Task: estimate the ML-r2SCAN+rVV10 result for Ta11P77Te12 glass (at.%) (remark: a learned potential made the glass).
Answer: Young's modulus 43 GPa

Q: What does ML-r2SCAN+rVV10 give for aphthitalite (K1.5Na0.5SO4)?
A: The E_f is -2.1 eV/atom.

Task: estimate the ML-DFT-r2SCAN result for the (100) face of orthorhombic Tb4CuS3 (Cmmm, #65).
Answer: specific surface energy 0.8 J/m²

Task: estimate the ML-r2SCAN+rVV10 result for the cubic Cu3TaSe4(110)/cuprite Cu2O(111) interface (remark: this method failed a lab check).
Answer: work of separation per unit area 1.0 J/m²